Estimates, from a fitted model

Actually the ML-estimated volume per atom of Cs2HfU3O12 is 17.41 Å³.
Properties of U4P6Ru7
ML-estimated average atomic volume: 15.1 Å³